# Output of a DFT surrogate for real and hypothetical materials

According to ML-r2SCAN+U, Mn2PtO6 in P-31m, #162 has a predicted minimum direct band gap of 1.4 eV.
According to ML-DFT-r2SCAN, Y3Sc3Fe2CoGe6 in Cm has a saturation magnetization of 0.00 T.
According to ML-DFT-r2SCAN, LaYAg2Sn2 in P3m1, #156 has an elastic modulus c12 of 61 GPa.
According to ML-DFT-HSE06, In3SbS6 in P21/m has a predicted min. direct gap (incl. SOC) of 2.3 eV.